Surrogate-model predictions for known or invented materials:

ML-r2SCAN, quasi-harmonic to first order run on Cr1 O8 Pb1 Pu1 Zr1 in P1, triclinic finished: mean linear thermal expansion coefficient at 300 K from r2SCAN = 7.5 ppm/°C
ML-r2SCAN run on amorphous Ge26In20Se54 (remark: a learned potential made the glass) finished: total dielectric constant (electronic + ionic) = 20.9